Estimated by a model fitted to DFT

- InP (F4̄3m, #216), P-vacancy-assisted migration of P-site S, zinc-blende, q = -2: ML-estimated DFT (r2SCAN) migration barrier 2.4 eV
- O₄SiZr (I4₁/amd, #141), Snᵢ diffusion, zircon-type, q = 0: ML-hybrid DFT (HSE06) migration barrier 0.42 eV
- O₂Ti (I4₁/amd, #141), Ti-vacancy-assisted migration of Ti-site Be, anatase, q = -6: ML-estimated hybrid DFT (HSE06) migration barrier 1.91 eV
- ordered In₀.₅Ga₀.₅As (P4̄m2, #115), Heᵢ diffusion, ordered zinc-blende, q = +2: ML-DFT (r2SCAN) migration barrier 0.76 eV
- Ge (Fd3̄m, #227), Auᵢ diffusion, diamond-cubic, q = +1: surrogate DFT (r2SCAN) migration barrier 0.17 eV
- AlAs (F-43m), Cl migration by the vacancy mechanism, zinc-blende, on As's site, paired with a vacancy of As, charge -1: ML-predicted DFT (r2SCAN) migration barrier 3.17 eV
- ZnSe (F-43m), Fe migration by the vacancy mechanism, zinc-blende, on Zn's site, paired with a vacancy of Zn, charge -1: ML-hybrid DFT (HSE06) migration barrier 1.39 eV
- In₂O₃ (Ia3̄, #206), Cᵢ diffusion, bixbyite, q = +4: estimated hybrid DFT (HSE06) migration barrier 1.82 eV
- Al₂O₃ (C2/m, #12), Luᵢ diffusion, θ-phase, q = +3: estimated hybrid DFT (HSE06) migration barrier 1.54 eV
- GaAs (F-43m), F migration by the vacancy mechanism, zinc-blende, on As's site, paired with a vacancy of As, charge +3: surrogate hybrid DFT (HSE06) migration barrier 2.28 eV
- HfO₄Si (I4₁/amd, #141), Cᵢ diffusion, zircon-type, q = 0: ML-hybrid DFT (HSE06) migration barrier 1.89 eV
- GeO₂ (P4₂/mnm, #136), Bᵢ diffusion, rutile, q = +3: ML-DFT (r2SCAN) migration barrier 0.99 eV
- CSi (P6₃mc, #186), Si-vacancy-assisted migration of Si-site Co, 4H, q = +1: estimated hybrid DFT (HSE06) migration barrier 5.38 eV
- CaF₂ (Fm3̄m, #225), Inᵢ diffusion, fluorite-type, q = +1: surrogate DFT (r2SCAN) migration barrier 1.22 eV
- BeO (P63mc), Pd migration by the interstitial mechanism, wurtzite, charge 0: ML-hybrid DFT (HSE06) migration barrier 0.62 eV